Estimated by a model fitted to DFT

- beta-Si3N4, Re replacing a Si atom next to Sn in place of one Si atom: estimated HSE06 (remark: shallow levels aren't counted) +2/+1 level, VBM-referenced 0.94 eV
- monoclinic HfO2, interstitial Li as a nearest neighbour of one Cd atom in place of a host Hf atom: surrogate HSE06 pair binding energy for a Fermi level at the conduction band's bottom 0.5 eV
- fluorite CeO2, nearest-neighbour configuration of Zn on the Ce sublattice and the Zn-on-Ce substitution: ML-predicted HSE06 (remark: shallow levels aren't counted) transition level below conduction band (0/-1) 2.38 eV
- baddeleyite (ZrO2), nearest-neighbor pair of a W_Zr substitution and a F_O substitution: estimated HSE06 E_B (neutral) 0.59 eV
- 4H-SiC, Si_C substitutional defect adjacent to Ag substituting for Si: ML-estimated HSE06 binding energy (attraction positive) for Ag_Si(+1) + Si_C(+1) + h⁺ → Ag_Si–Si_C(+3) 2.64 eV
- YOF (R-3m), interstitial S carrying total charge +2, rhombohedral: ML-estimated r2SCAN migration barrier 1.51 eV
- alpha-Al2O3 (R-3c), Sc_Al-V_O complex: estimated HSE06 stabilization energy of the pair in Sc_Al(0) + v_O(-2) → Sc_Al–v_O(-2) 1.91 eV
- CuAu-I ordered InGaAs2 (P-4m2), Cu on In's site next to N on As's site, an ordered alloy: ML-HSE06 reaction energy gain for Cu_In(-1) + N_As(0) → Cu_In–N_As(-1) -0.02 eV
- zinc-blende GaP, first-neighbour pair formed by the F-on-P substitution and an interstitial Na atom: estimated HSE06 (remark: shallow levels aren't counted) ε(+3/+2) referenced to the valence band edge 0.47 eV
- zinc-blende SiGe, B on Ge's site next to Zn on Ge's site, an ordered alloy: ML-HSE06 binding energy (positive if they attract) (B_Ge(-1) + Zn_Ge(-2) → B_Ge–Zn_Ge(-3)) -0.54 eV
- wurtzite ZnO, nearest-neighbor pair of a vacancy on the Zn site and Y at a Zn site: ML-estimated HSE06 neutral-state association energy 2.74 eV
- α-quartz SiO2 (P3221), Na at an interstitial site next to a vacant Si site: surrogate HSE06 (remark: shallow levels aren't counted) transition level above valence band (0/-1) 2.73 eV